Surrogate-model predictions

[estimated HSE06] hafnon, HfSiO4, chlorine atom occupying an oxygen site next to a gallium atom occupying an oxygen site: equilibrium binding energy at the conduction band's bottom = -0.39 eV
[surrogate HSE06] Hf0.5Zr0.5O2 in hafnia's polar orthorhombic form, with Hf and Zr in alternate (001) planes, Ca_Zr substitution next to Ga replacing a Hf atom: binding energy of the neutral pair = 0.98 eV
[ML-predicted HSE06] wurtzite GaN in P63mc, F occupying one N site and an extra K atom between lattice sites side by side: association energy for F_N(+2) + K_i(+1) → F_N–K_i(+3) = -0.91 eV
[ML-predicted HSE06] quartz (SiO2) in P3221, Ga_Si-H_i pair: energy released by the reaction Ga_Si(0) + H_i(+1) → Ga_Si–H_i(+1) = 0.66 eV
[ML-predicted HSE06] β-Ga2O3 in C2/m, Sc on Ga's site next to interstitial C: energy gain upon Sc_Ga(0) + C_i(0) → Sc_Ga–C_i(0) = 0.29 eV
[estimated HSE06] diamond (C), P_C-H_i complex: binding energy with pair and constituents neutral = 2.38 eV
[ML-predicted HSE] 4H-silicon carbide, native C interstitial neighboring vanadium in an interstitial position: association energy (positive means attraction) for (C_i–vanadium_i)[3+] from C_i[+] + vanadium_i[2+] = 1.07 eV
[ML-predicted HSE06] tetragonal SrTiO3, Cu interstitial adjacent to N at a site normally held by O: binding energy (positive if they attract) (Fermi level at mid-gap) = 0.28 eV
[surrogate HSE06] silicon, Au_Si substitutional defect as a nearest neighbour of the Au-on-Si substitution: fixed-charge binding energy (q = -2) = 1.27 eV
[ML-predicted HSE06] zinc-blende GaSb in F-43m, O at an interstitial site in the first coordination shell of Ti at a site normally held by Ga: energy gain upon Ti_Ga(+1) + O_i(0) → Ti_Ga–O_i(+1) = 0.3 eV
[ML-estimated HSE06] litharge-type SnO, substitutional beryllium on the tin sublattice next to manganese at a tin site: binding energy (positive if they attract) (Be_Sn(-1) + Mn_Sn(0) → Be_Sn–Mn_Sn(-1)) = 0.42 eV
[ML-predicted HSE] zinc-blende SiGe in F4̄3m, #216, pair made of a vanadium dopant on a Si site and a B dopant on a Si site, an ordered alloy: complex binding energy (energy cost of separating the pair) for B_Si′ + vanadium_Si′ ⇌ (B_Si–vanadium_Si)′′ = -0.26 eV
[ML-predicted HSE06] InGaZnO4 in P2/m, F on O's site next to W on In's site, an ordered alloy: fixed-charge binding energy (q = +4) = -0.91 eV
[ML-estimated HSE06] hexagonal La2O3, Zr on La's site next to interstitial Mn: defect-pair binding energy for Zr_La(+1) + Mn_i(+4) → Zr_La–Mn_i(+5) = 0.25 eV
[surrogate HSE06] α-Ge, antimony substituting for germanium paired with tungsten substituting for germanium: energy lowering upon pairing, Sb_Ge(+1) + W_Ge(0) + e⁻ → Sb_Ge–W_Ge(0) = 0.38 eV
[surrogate HSE06] corundum (Al2O3), interstitial Co atom with the N-on-O substitution as its nearest neighbour: complex binding energy with E_F at mid-gap = 1.21 eV